Estimates, from a fitted model

compound | ML-estimated Debye θ [K]
BaZn2Hg2: 160
Nb0.07Ta0.93: 250
ScTiNbVW: 270
Ta2Mn1.8Si2.2: 450
PdNi1.25Cu0.75Sb: 250
La11Cd9Pd4: 170
MoGaGe: 430
CaPdP2: 350
VPd2Ti: 290
GaBi0.03As0.97: 330
PrGe3Ir: 290
Ba3Ir4N13: 290
ZrI0.03Br3.07: 150
MnGe2 [I4/mmm]: 390
LuNaCu4: 250
AlSiNi: 520
NdCr6Si4: 540
LaAg3Ru4O12: 400
BaBi2Rh2: 150
P3Ir7: 310
BaPd2P2: 260
Cs4WO4: 160
Cr0.1Pt0.9: 260
NiRuVGe: 290
yttrium difluoride: 390
Cd2Ge3S2 [C2/m, monoclinic]: 250
Os0.29Ir0.71: 430
PrBiSe: 200
Ce3Pb13I4: 120
NbPd2As2: 250
Bi0.5PdPb1.5: 160
Nb2SB0.86C0.14: 500